# Values estimated by a neural network (not calculations)

Calculations on NaLi₃Co₄H₁₆ (#74) with ML-DFT (r2SCAN) yield a predicted band gap of 0.50 eV.
With ML-r2SCAN+rVV10, we obtain for H₁₄C₁₆SeSO₄ (#2) a mean electron mass of 7.5 m_e.
With ML-DFT (r2SCAN), we obtain for MgPtCuIn (F-43m) a plasma frequency of 8.02 eV.
With ML-r2SCAN+rVV10, we obtain for NaBeAgTe2 (Pcca) a mean electron mass of 0.46 m_e.
With ML-r2SCAN on a learned potential's paths, we obtain for vacancy-mediated cadmium self-diffusion in Cd₂ZrO₄ (#55) (ion charge: 2, path: the easiest) a migration barrier of 0.56 eV.
Calculations on a HfB₂/Ga₂AsSb(110) Schottky contact with ML-DFT (r2SCAN) yield an interface energy of 1.93 J/m².
Calculations on a neutral Fe vacancy in BiFeO3 (Pcca) (Fe-rich) with ML-DFT (r2SCAN) yield a defect formation energy of 6.43 eV.
Calculations on a Li_Ca center in CaSiO₃ (#15) with ML-DD-RSH-CAM (remark: further charges may be stable) yield a transition level above valence band (0/-1) of 2.68 eV.
Calculations on Si₂₁.₆Sc₉.₈Ta₂.₁Al₁.₄O₆₅.₂ glass with an ML model of a learned potential yield a density of 2.91 g/cm³.
Calculations on the (100) face of SrSc₄InON₂ (#63) with ML-DFT (r2SCAN) yield a work function of 2.74 eV.
With ML-r2SCAN with HSE06's shift, we obtain for amorphous W49Mo27Hf24 oxide (remark: a learned potential made the glass; this method failed a lab check) a predicted Tauc gap of 4.05 eV.
Calculations on the (130) face of Co₃PtTe₈ (#36) with ML-DFT (r2SCAN) yield a work function of 4.90 eV.
Calculations on the junction between InAs₀.₁₂₅P₀.₈₇₅ and ZnSe₀.₂₅Te₀.₇₅ grown on GaSb(110) with ML-HSE06 + SOC (remark: this method failed a lab check) yield a hole barrier from the first layer into the second of -0.04 eV.
Calculations on rhodium in hexagonal close-packed cobalt at 800 K with ML-DFT (r2SCAN) yield a free energy of segregation to grain boundaries of -0.18 eV.
Calculations on the (101) face of Li₂Pd₃Pt₃O₈ (#123) with ML-DFT (r2SCAN) yield an adsorption energy of CO by r2SCAN of -2.25 eV.
With ML-DFT (r2SCAN), we obtain for Si2O2Te (I4/mmm) a shear modulus of 35.2 GPa.
With ML-DFT (r2SCAN), we obtain for Ba₂IBrF₂ (#99) an electronic permittivity of 3.28.
Calculations on hexagonal NdGa₂(101̄1) on top of Y(101̄0) [P6₃/mmc] with ML-r2SCAN+rVV10 (remark: this method failed a lab check) yield a work of separation of 2.27 J/m².
Calculations on the junction between K₀.₅Ag₀.₅NbO₃ and KTaO₃ grown on KNbO₃(001) with an ML model of a dielectric-dependent hybrid + SOC (remark: this method failed a lab check) yield a hole barrier from the first layer into the second of 0.46 eV.
Calculations on SnIF (#14) with ML-DFT (r2SCAN) yield a static permittivity of 19.8.
Calculations on a-Tm₀.₇B₀.₃O₁.₅/3C-SiC with ML-r2SCAN with hybrid band edges (remark: a learned potential made the glass; this method failed a lab check; 4f levels left out) yield an electron barrier of 3.16 eV.
With ML-DFT (r2SCAN), we obtain for Te₂₇.₃Sc₄.₄Ta₂O₆₆.₃ glass (remark: a learned potential made the glass) a formation energy of -1.75 eV/atom.
Calculations on F-43m ZnSe(110) on Pa-3 RuTe2(110), fit 2 with ML-r2SCAN+rVV10 with HSE06 band edges yield a valence offset (film less substrate) of -0.30 eV.
Calculations on I4/mcm TlInTe2(100) on Pnma GeS(001) with ML-r2SCAN+rVV10 with HSE06 band edges yield a valence offset (film less substrate) of -0.35 eV.